Values estimated by a neural network:

With an ML model of a learned potential, we obtain for amorphous As28Si7Se28S37 a mass density (ρ) of 3.20 g cm⁻³. Calculations on amorphous Ge₂₀As₁₀S₇₀ (at.%) with an ML model of a learned potential yield a mass density (ρ) of 2.46 g cm⁻³. Calculations on amorphous Si81Sc12Y7 oxynitride with 30% N with an ML model of a learned potential yield a mass density (ρ) of 2.87 g cm⁻³. With an ML model of a learned potential, we obtain for a-Ta2O5-Al2O3-SiO2 (molar ratio 27.7:26.2:46.2) a mass density (ρ) of 4.28 g cm⁻³. Calculations on amorphous Si₀.₈₆La₀.₁₄O₁.₀₀₆N₀.₆₁₆ with an ML model of a learned potential yield a mass density (ρ) of 3.27 g cm⁻³. With an ML model of a learned potential, we obtain for amorphous Ge₁₃Sb₁₄Se₄₄S₂₉ a mass density (ρ) of 3.91 g cm⁻³. Calculations on amorphous Sb82Mg18 oxynitride with 31% N with an ML model of a learned potential yield a mass density (ρ) of 4.97 g cm⁻³. Calculations on amorphous Sc₀.₅₉Ga₀.₄₁O₀.₇₉₇N₀.₄₆₈ with an ML model of a learned potential yield a mass density (ρ) of 4.18 g cm⁻³. With an ML model of a learned potential, we obtain for amorphous Ga₇Ge₂₀As₂₅Te₄₈ a mass density (ρ) of 5.18 g cm⁻³. With an ML model of a learned potential, we obtain for amorphous S80La16Sc4 oxide a mass density (ρ) of 3.31 g cm⁻³. With an ML model of a learned potential, we obtain for amorphous Ge₉As₂₉Sb₁₇Te₃₁Se₁₄ a mass density (ρ) of 5.25 g cm⁻³. Calculations on amorphous (La₂O₃)₀.₃₆₄(Al₂O₃)₀.₃₃₁(SiO₂)₀.₃₀₅ with an ML model of a learned potential yield a mass density (ρ) of 4.49 g cm⁻³.